These calculated values have been blurred a little, so none is exact.

Result for a bilayer with ZrSSe on top of WTeS, approximate r2SCAN+rVV10 with HSE06 band edges level, conduction-band edge of ZrSSe above that of WTeS: about -0.9 eV.
Turning to diffusion of interstitial boron in monoclinic ZrO$_{2}$ (+3 charge state), the approximate r2SCAN meta-GGA upper-bound estimate of the three-dimensional migration energy barrier amounts to about 2.68 eV.
For the barrier height Φ$_{Bn}$ for the tantalum nitride (10$\bar{1}$1) (P$\bar{6}$m2)/RbPrSe$_{2}$(0001) (R$\bar{3}$m) contact (remark: this method failed a lab check: a barrier's change between two metals on one substrate; 4f levels left out), the approximate r2SCAN+rVV10 with HSE06 band edges value is about 2.53 eV.
Approximate HSE06 hybrid DFT predicts the pairing energy for (Si$_{Ga}$–Zn$_{Ga}$) (q = 0) formed from Si$_{Ga}$ (q = +1) + Zn$_{Ga}$ (q = -1) (> 0 is attractive) for silicon at the gallium position neighboring zinc at the gallium position in GaP to be about 0.37 eV.
For hafnium at the indium position neighboring tin at the gallium position in InGaZnO$_{4}$ (P2/m, No. 10, ordered mixed crystal) (remark: Hf_In–Sn_Ga(+2) can rearrange into a lower defect), approximate HSE06 hybrid DFT gives the pairing energy for neutral pair from neutral constituents (> 0 is attractive) as 0.00 eV.
